Estimated by a model fitted to DFT

## 2H-WS2, Sn at a W site beside C in place of one S atom
ML-estimated HSE06 results
Fermi-level-dependent binding energy at the conduction band's bottom: -0.76 eV

## monoclinic Ga2O3, complex of a Lu atom occupying a Ga site and Se on the O site
ML-predicted HSE06 results
remark: shallow levels aren't counted
location of ε(+2/0) above the valence band edge: 1.55 eV

## ZnTe (F-43m), Sb migration by the interstitial mechanism, zinc-blende, charge +3
surrogate HSE06 results
migration barrier: 1.29 eV

## β-Si3N4, Sn on the Si sublattice and C on the Si sublattice side by side
surrogate HSE06 results
energy released by the reaction C_Si(0) + Sn_Si(0) → C_Si–Sn_Si(0): 0.45 eV

## α-Al2O3, nearest-neighbor pair of a vacant oxygen site and a Fe_Al substitution
surrogate HSE06 results
remark: shallow levels aren't counted
ε(0/-1) − E_V: 4.77 eV

## argutite (GeO2), Al on Ge's site next to Cd on Ge's site
estimated HSE06 results
remark: shallow levels aren't counted
+1/0 charge-state transition energy above the VBM: 0.12 eV

## cubic Y2O3 (Ia-3), 1NN complex of a single B atom replacing Y with interstitial O
surrogate HSE06 results
defect-pair binding energy for B_Y(+1) + O_i(0) → B_Y–O_i(+1): 0.93 eV

## SiGe, ordered as zinc blende (the real alloy is random), first-neighbour pair formed by an extra C atom between lattice sites and one Re atom in place of a host Ge atom
ML-HSE06 results
remark: shallow levels aren't counted
E(0/-1) − E_VBM: 0.85 eV

## monoclinic ZrO2, complex of interstitial Mn and a single K atom replacing Zr at nearest-neighbour separation
ML-HSE06 results
remark: shallow levels aren't counted
transition level above valence band (-3/-4): 5.16 eV

## anatase TiO2 (I41/amd), nearest-neighbor pair of a vacancy on the oxygen site and iron substituting for titanium
surrogate HSE06 results
remark: shallow levels aren't counted
+4/+3 thermodynamic level (from VBM): 0.55 eV

## diamond, N on C's site next to Si on C's site
ML-estimated HSE06 results
remark: shallow levels aren't counted
ε(0/-1) referenced to the valence band edge: 4.3 eV

## monoclinic HfO2, single N interstitial and one Te atom in place of a host O atom side by side
ML-HSE06 results
remark: shallow levels aren't counted
location of ε(+3/+1) above the valence band edge: 1.87 eV

## silicon, complex of the Pd-on-Si substitution and F at a site normally held by Si at nearest-neighbour separation
surrogate HSE06 results
complex binding energy, F_Si(0) + Pd_Si(-1) → F_Si–Pd_Si(-1): 2.25 eV

## h-BN, Cr at an interstitial site in the first coordination shell of Si on the B sublattice
estimated HSE06 results
equilibrium binding energy at mid-gap: 0.92 eV

## CdTe (F-43m), Be hopping via vacancies, zinc-blende, on Cd's site, paired with a vacancy of Cd, charge -2
ML-r2SCAN results
long-range migration barrier: 1.58 eV

## rock-salt MgO, Na at a site normally held by Mg directly beside S at a site normally held by O
surrogate HSE06 results
binding energy associated with Na_Mg(-1) + S_O(+1) → Na_Mg–S_O(0): 0.8 eV